Surrogate-model predictions

surrogate r²SCAN gives diffusion of the Mo_{Si}-Vac_{Si} complex in 3C-silicon carbide (q = +3) a migration barrier of 5.09 eV.